Surrogate-model predictions

Calculations on Co atom at an interstitial site in charge state +1 in SiC (P63mc) (4H) with estimated r2SCAN yield a kinetic barrier to long-range diffusion of 2.23 eV.
Calculations on Mo migration by the interstitial mechanism in Si2N2O (Cmc21) (orthorhombic, charge 0) with ML-predicted r2SCAN yield an activation energy for migration of 0.82 eV.
Calculations on a nearest-neighbor pair of an extra, interstitial N atom and a Li atom occupying a Hf site in m-HfO2 with ML-estimated HSE06 yield a binding energy associated with Li_Hf(-3) + N_i(+1) → Li_Hf–N_i(-2) of 2.16 eV.
With surrogate HSE06, we obtain for a nearest-neighbor pair of a manganese atom at an interstitial site and chlorine replacing an oxygen atom in argutite (GeO2) a binding energy (positive if they attract) (Cl_O(+1) + Mn_i(+2) → Cl_O–Mn_i(+3)) of -0.88 eV.
Calculations on the Zn-on-Si substitution next to Nb occupying one Si site in β-Si3N4 with ML-HSE06 (remark: shallow levels aren't counted) yield a -1/-2 thermodynamic level (from VBM) of 4.41 eV.
With ML-predicted r2SCAN, we obtain for I_i in the -1 charge state in La2O3 (P-3m1) (hexagonal) a hopping barrier for long-range diffusion of 0.88 eV.
Calculations on an extra, interstitial N atom beside Fe at an In site in bixbyite In2O3 with surrogate HSE06 yield a fixed-charge binding energy (q = 0) of 0.76 eV.
Calculations on Ca on the In sublattice adjacent to a single P atom replacing In in ZB InP with surrogate HSE06 yield a binding energy (positive if they attract) (Ca_In(-1) + P_In(+1) → Ca_In–P_In(0)) of 0.51 eV.
Calculations on La on Mo's site next to interstitial Cl in 2H-MoS2 (P63/mmc) with surrogate HSE06 yield a complex binding energy for total charge +1 of 0.78 eV.
With surrogate HSE06, we obtain for Cl substituting for O and F at a site normally held by O side by side in cuprite Cu2O a binding energy for Cl_O(+1) + F_O(-1) → Cl_O–F_O(0) of 0.6 eV.
Calculations on interstitial Fe beside the O vacancy in alpha-Al2O3 (R-3c) with ML-predicted HSE06 yield a defect-pair binding energy for v_O(+2) + Fe_i(+3) → v_O–Fe_i(+5) of -1.72 eV.
Calculations on Fe at an interstitial site immediately neighbouring interstitial Fe in diamond cubic Si (Fd-3m) with ML-estimated HSE06 yield a binding energy for Fe_i(0) + Fe_i(0) → Fe_i–Fe_i(0) of 0.35 eV.